compound  space group  functional  result
Sn in Al at 550 K  -  ML-r²SCAN  grain-boundary segregation free energy ΔG_seg -0.67 eV
SrZr₁₈ReBi₆O₇  P1, no. 1  ML-GGA-PBEsol  bulk modulus B 116 GPa